Estimated by a model fitted to DFT

Crystal & Method & Work of separation W_sep [J m⁻²] \\
\hline
hexagonal InN(10-10) covered by cubic InP(100) & ML-predicted r2SCAN+rVV10 & 1.61 \\